Estimates, from a fitted model

compound | ML-estimated indentation hardness [GPa]
Rh₃DyC: 4.16
Ti₀.₇₇₀₈Mn₀.₀₄₉₂Ta₀.₁Cu₁.₀₈: 4.16
Nb₂CN: 16.0
Bi₂La₂Na₂TeO₁₀: 4.30